Surrogate-model predictions

{"compound": "monoclinic HfO₂", "system": "complex of a F-for-O substitution and the Cu interstitial", "method": "estimated HSE06 hybrid DFT", "association energy (F_O• + Cuᵢ• -> (F_O–Cuᵢ)••, > 0 is attractive) [eV]": -0.09}
{"compound": "α-Al₂O₃", "space_group": "R3̄c", "system": "complex of the Cu interstitial and the K interstitial", "method": "ML-estimated HSE06 hybrid DFT", "association energy (p-type limit, E_F = E_v, > 0 is attractive) [eV]": -0.87}
{"compound": "4H-SiC", "space_group": "P63mc", "system": "As on Si's site next to Se on C's site", "method": "ML-predicted HSE06 hybrid DFT", "association energy (As_Si• + Se_C× + e⁻ -> (As_Si–Se_C)×, > 0 is attractive) [eV]": 0.8}
{"compound": "wurtzite GaN", "space_group": "P63mc", "system": "Ba on Ga's site next to Sn on Ga's site", "method": "ML-predicted HSE06 hybrid DFT", "association energy (Ba_Ga′ + Sn_Ga• -> (Ba_Ga–Sn_Ga)×, > 0 is attractive) [eV]": 0.42}